{"formula": "Sr2P4O12·6H2O", "sg": "P-1, No. 2", "case": "P_H, optimal growth conditions for forming the defect", "xc": "ML-r2SCAN with HSE06 band edges", "remark": "further charges may be stable", "defect formation energy at mid-gap [eV]": 2.90}
{"formula": "VBi2SO4F", "sg": "C2, No. 5", "case": "Vac_S", "xc": "an ML model of the study of a defect (r2SCAN+rVV10, against HSE06's band edges)", "remark": "further charges may be stable", "mid-gap defect formation energy in the most favourable chemical-potential limit [eV]": 0.34}
{"formula": "inverse spinel magnesium indate", "sg": "P4_122, No. 91", "case": "Mg_i, optimal growth conditions for forming the defect", "xc": "ML-r2SCAN with HSE06 band edges", "remark": "further charges may be stable", "defect formation energy at mid-gap [eV]": -0.45}
{"formula": "Y3O4Br", "sg": "Cmcm", "case": "Mg on Y's site, in the growth that favours it most", "xc": "ML-r2SCAN with HSE06 band edges", "remark": "further charges may be stable", "defect formation energy at mid-gap [eV]": 0.89}
{"formula": "MgHg2Cd2Te5", "sg": "I-4m2, No. 119", "case": "Cd_Hg, optimal growth conditions for forming the defect", "xc": "ML-r2SCAN+rVV10 with HSE06 band edges", "remark": "further charges may be stable", "defect formation energy at mid-gap [eV]": -0.06}
{"formula": "lanthanum scandium oxide", "sg": "Ibca, No. 73", "case": "V_Sc, optimal growth conditions for forming the defect", "xc": "ML-r2SCAN with HSE06 band edges", "remark": "further charges may be stable", "defect formation energy at mid-gap [eV]": 1.19}
{"formula": "AcMoN3", "sg": "C2/c, No. 15", "case": "V_Ac, optimal growth conditions for forming the defect", "xc": "ML-r2SCAN with HSE06 band edges", "remark": "further charges may be stable", "defect formation energy at mid-gap [eV]": 5.57}
{"formula": "lanthanum sesquioxide", "sg": "P-3m1, No. 164", "case": "Cl_O, optimal growth conditions for forming the defect", "xc": "ML-r2SCAN with HSE06 band edges", "remark": "further charges may be stable", "defect formation energy at mid-gap [eV]": -0.03}